{"formula": "ordered Mg₀.₄Zn₀.₆Se₀.₂S₀.₈", "sg": "I-4m2", "case": "substitutional lithium impurity at the magnesium site (Li_Mg), under the most favorable growth conditions for the defect", "xc": "ML-r²SCAN with HSE06 band edges", "remark": "further charges may be stable", "energy of defect formation with the Fermi level at the gap centre [eV]": 0.0}
{"formula": "GaLa₃O₆", "sg": "Cmc2₁", "case": "substitutional platinum impurity at the gallium site (Pt_Ga), under the most favorable growth conditions for the defect", "xc": "ML-r²SCAN with HSE06 band edges", "remark": "further charges may be stable", "energy of defect formation with the Fermi level at the gap centre [eV]": 1.5}
{"formula": "In₂K₂As₃", "sg": "C2/m", "case": "substitutional silicon impurity at the arsenic site (Si_As), under the most favorable growth conditions for the defect", "xc": "ML-r²SCAN with HSE06 band edges", "remark": "further charges may be stable", "energy of defect formation with the Fermi level at the gap centre [eV]": 1.4}
{"formula": "Mg₁₅PbTe₁₆", "sg": "P-4m2", "case": "interstitial hydrogen (Hᵢ)", "xc": "an ML model of the study of a defect (r²SCAN, against HSE06's band edges)", "remark": "further charges may be stable", "defect formation energy at mid-gap under the most favorable growth conditions [eV]": 1.2}